Estimated by a model fitted to DFT

theta-Al₂O₃ in C2/m, Lu–Mo defect pair (LuAl–MoAl)
functional: ML-DFT-HSE06
binding energy Eb (isolated defects minus complex) for neutral pair from neutral constituents: 0.14 eV

monoclinic HfO₂ in P2₁/c, v_O-mediated N_O diffusion, -1 charge state
functional: estimated DFT-r2SCAN
migration barrier: 3.03 eV

Si, Cr–Mn defect pair (Crᵢ–Mnᵢ)
functional: ML-DFT-HSE06
remark: shallow levels aren't counted
(1+/2+) defect level above the top of the valence band: 0.37 eV

diamond-cubic Ge in Fd-3m, Cd on Ge's site next to interstitial Fe
functional: ML-predicted DFT-HSE06
binding energy Eb (isolated defects minus complex) for (Cd_Ge–Feᵢ)¹⁻ formed from Cd_Ge²⁻ + Feᵢ¹⁺: 0.78 eV

4H-SiC in P6₃mc, substitutional Lu impurity at the Si site neighboring a substitutional vanadium impurity at the Si site
functional: surrogate DFT-HSE06
binding energy Eb (isolated defects minus complex) for EF at the CBM: -0.39 eV

wurtzite BeO in P6₃mc, migration of the Sr interstitial, +2 charge state
functional: ML-estimated DFT-HSE06
migration barrier: 1.66 eV

Al, v_Al-mediated La_Al diffusion
functional: ML-DFT-r2SCAN
migration barrier: 1.55 eV

indium gallium zinc oxide InGaZnO₄ in P2/m, Te–Zn defect pair (TeO–ZnIn), ordered alloy structure
functional: ML-estimated DFT-HSE06
binding energy Eb (isolated defects minus complex) for (Te_O–Zn_In)³⁺ formed from Te_O³⁺ + Zn_In⁰: 2.61 eV

monoclinic Ga₂O₃, C–Zn defect pair (CGa–ZnGa)
functional: ML-estimated DFT-HSE06
binding energy Eb (isolated defects minus complex) for (C_Ga–Zn_Ga)⁰ formed from C_Ga¹⁺ + Zn_Ga¹⁻: 0.74 eV

alpha-quartz SiO2 in P3221, Ge on Si's site next to Sc on Si's site
functional: estimated DFT-HSE06
binding energy Eb (isolated defects minus complex) for EF at the CBM: -0.61 eV

monoclinic ZrO2 in P21/c, Al on Zr's site next to interstitial Cu
functional: ML-estimated DFT-HSE06
remark: shallow levels aren't counted
(2−/0) defect level above the top of the valence band: 4.89 eV

BN in F4̄3m, S–F defect pair (S_N–Fᵢ)
functional: estimated DFT-HSE06
remark: shallow levels aren't counted
(1+/2+) defect level above the top of the valence band: 0.42 eV